Approximate values from a learned model for real and hypothetical materials

Calculations on La2Ni3 in contact with ZnS(001) with ML-r²SCAN with HSE06 band edges (remark: this method failed a lab check) yield an n-type SBH of 0.71 eV.

With ML-r²SCAN with HSE06 band edges, we obtain for YCu2 in contact with diamond(111) (remark: this method failed a lab check) an n-type SBH of 4.09 eV.